Approximate values from a learned model for materials that may not exist (not simulated directly)

Calculations on the interface between TiAl(101) and SrO(001) with ML-r²SCAN+rVV10 (remark: this method failed a lab check) yield an ideal work of separation of 1.08 J/m2.
Calculations on Cs14Y14Zr3Sc14O9 (P-1) with ML-DFT (r2SCAN) yield a shear modulus G of 9.5 GPa.
Calculations on BiSF (P4/nmm) with ML-DFT (r2SCAN) yield an electronic part of the relative permittivity at the r²SCAN level of 8.5.
With ML-DFT (r2SCAN), we obtain for CuSe2 on a ZnSe(110) substrate an interfacial energy σ of 0.60 J/m2.
Calculations on Ba2Sr4Y6O15 (P4/mmm) (temperature: 300 K) with ML-DFT (r2SCAN) yield a lattice thermal conductivity κ_l in the absence of isotopic disorder of 2.31 W/m-K.
Calculations on ScAg2Sn (Pmmn) with ML-hybrid DFT (HSE06) yield a predicted band gap E_g of 0.00 eV.
With ML-DFT (r2SCAN), we obtain for Na4SnBr6 (Cmcm) a hole effective mass m_p* of 2.32 m₀.
Calculations on CaV4O9 (P4/n) with ML-r²SCAN+U and HSE06 yield a static dielectric constant of 7.7.
With ML-hybrid DFT (HSE06), we obtain for Na3Fe(PO4)2 (C2/c) a high-frequency dielectric constant ε_∞ of 2.84.
With ML-DFT (r2SCAN), we obtain for a NiPb gate electrode on a-Al2O3 (remark: a learned potential made the glass) a work of separation W_sep without relaxation of 0.19 J/m2.
Calculations on F-43m InP(100) on P63/mmc MoS2(0001) with ML-r²SCAN+rVV10 (remark: this method failed a lab check) yield an ideal work of separation of 0.35 J/m2.
Calculations on the La2YRh(100) surface (Pnma) with ML-DFT (r2SCAN) yield a work function of 2.67 eV.
With ML-r²SCAN with HSE06 band edges, we obtain for Al_Zn in MgZn3O4 (Cm) (remark: further charges may be stable) a charge-state transition level (+/0) referenced to the VBM of 3.03 eV.
Calculations on the RbSc4SnS2Te2(01-11) surface (P-3m1) with ML-DFT (r2SCAN) yield a work function of 3.26 eV.
With ML-DFT (r2SCAN), we obtain for a single silicon impurity atom in molybdenum a heat of solution ΔH_sol from the pure element of -0.54 eV.
Calculations on the interface between Pt(111) and Sr-ended SrVO3(001) with ML-r²SCAN+rVV10 (remark: this method failed a lab check) yield an ideal work of separation of 1.46 J/m2.
Calculations on Pt3Zn on an α-Ga2O3(11-20) substrate with ML-DFT (r2SCAN) yield an interfacial energy σ of 1.83 J/m2.
Calculations on NaCl(110) on BeSe(100) with ML-r²SCAN+rVV10 with HSE06 band edges yield a barrier height for holes going from NaCl to BeSe of -3.50 eV.
Calculations on IrZn4Ga (C2/c) with ML-DFT (r2SCAN) yield an average linear thermal expansion coefficient at 300 K of 15.4 ppm/K.
With an ML model of a dielectric-dependent hybrid with spin–orbit coupling, we obtain for the LaAl0.75Lu0.25O3/NaSbO3 interface grown on Na0.5Ag0.5SbO3(001) (remark: this method failed a lab check) a barrier height for holes going from LaAl0.75Lu0.25O3 to NaSbO3 of 1.01 eV.
With ML-DFT (r2SCAN), we obtain for the GaCu14Ni7Ru2Au40(111) surface (Fmm2) a work function of 4.90 eV.
With ML-r²SCAN+rVV10, we obtain for ML PbI2 in contact with Nb2CS2 an ideal work of separation (unrelaxed) of 0.21 J/m2.
Calculations on CsMnF4·H2O (Pnma) with ML-hybrid DFT (HSE06) yield a high-frequency dielectric constant ε_∞ of 2.21.
Calculations on ML MoSi2N4 in contact with Tl(0001) with ML-r²SCAN+rVV10 yield an ideal work of separation (unrelaxed) of 0.33 J/m2.
Calculations on the hafnium silicon telluride(110) surface (I4/mmm) with ML-DFT (r2SCAN) yield a surface energy of 0.63 J/m2.
Calculations on a-Si0.58La0.22Al0.11Y0.09O1.79 with ML-r²SCAN+rVV10 (remark: a learned potential made the glass) yield a Young's modulus of 77 GPa.
Calculations on amorphous lanthanum silicon hafnium oxynitride (La0.48Si0.39Hf0.13O1.237N0.349) with ML-r²SCAN+rVV10 (remark: a learned potential made the glass) yield a formation energy per atom of -3.05 eV per atom.
With ML-r²SCAN, quasi-harmonic to first order, we obtain for TiCoRuGa (F-43m) an α_V/3 at 300 K (r2SCAN) of 8.1 ppm/K.
Calculations on LuPO4 (C2/c) with ML-DFT (r2SCAN) yield a hole effective mass m_p* of 2.83 m₀.
Calculations on Mg2Nb35V5Hg14Te16 (P-6m2) with ML-r²SCAN+rVV10 yield a Drude plasma frequency of 1.72 eV.
Calculations on TaNbSe (P4/nmm) with ML-hybrid DFT (HSE06) yield a predicted band gap E_g of 0.00 eV.
Calculations on Ni3Co on amorphous ZrO2 with ML-DFT (r2SCAN) (remark: a learned potential made the glass) yield a work of separation W_sep without relaxation of 1.95 J/m2.